Surrogate-model predictions

Cr2AlC(10-10)/ThSe(100) by ML-estimated r²SCAN+rVV10 => ideal work of separation (W_sep) 1.49 J m-2
Fm-3m Ni(100) on R-3c Al2O3(01-12) by ML-estimated r²SCAN+rVV10 (remark: this method failed a lab check: work of separation) => ideal work of separation (W_sep) 1.84 J m-2
TaB2(10-12)/YNiSb(110) by ML-estimated r²SCAN+rVV10 (remark: this method failed a lab check: work of separation) => ideal work of separation (W_sep) 3.17 J m-2
MoP2(010)/BeSe(110) by ML-estimated r²SCAN+rVV10 (remark: this method failed a lab check: work of separation) => ideal work of separation (W_sep) 0.34 J m-2
ZnAs(001)/monoclinic Ga2O3(100) by ML-estimated r²SCAN+rVV10 => ideal work of separation (W_sep) 0.48 J m-2
WB(001)/Pt(100) by ML-estimated r²SCAN+rVV10 => ideal work of separation (W_sep) 4.8 J m-2
P42/ncm AuI(001) on I-42m Ag2BaGeS4(001) by ML-estimated r²SCAN+rVV10 => ideal work of separation (W_sep) 0.24 J m-2
ZnSb2O6(100)/PbS(100) by ML-estimated r²SCAN+rVV10 => ideal work of separation (W_sep) 0.6 J m-2
Ta2N(0001)/HoTl(100) by ML-estimated r²SCAN+rVV10 => ideal work of separation (W_sep) 3.89 J m-2
Pt(111) on Pd2Si(11−21) by ML-estimated r²SCAN+rVV10 (remark: this method has passed no lab check, and failed one on pairs that react) => separation work 3.86 J m-2
Ge(100)/RbCl(100) by ML-estimated r²SCAN+rVV10 => ideal work of separation (W_sep) 0.26 J m-2
I41md NbAs(101) on R-3m NaYS2(0001) by ML-estimated r²SCAN+rVV10 (remark: this method failed a lab check: work of separation) => ideal work of separation (W_sep) 0.32 J m-2
Ru(0001)/HgIn(01-12) by ML-estimated r²SCAN+rVV10 => ideal work of separation (W_sep) 2.9 J m-2
LaGa2(0001)/TaB2(10-12) by ML-estimated r²SCAN+rVV10 => ideal work of separation (W_sep) 2.85 J m-2
InGaAs2(100) [zincblende (110)]/SrCl2(111) by ML-estimated r²SCAN+rVV10 => ideal work of separation (W_sep) 0.33 J m-2
Pd3Te2(010)/MnPd(101) by ML-estimated r²SCAN+rVV10 => ideal work of separation (W_sep) 2.61 J m-2